Formula  Space group  Case  Theory  Valence band maximum below the vacuum level [eV]
nitrate of soda (NaNO$_3$)  R$\bar{3}$c  (10$\bar{1}$4)-oriented surface, from the bulk band edges  ML-r²SCAN  7.06